Learned estimates of DFT results:

1. Zn4Ti10Y5Sr5P6 (space group P4mm): ML-r2SCAN net spin moment 0.001 μB/atom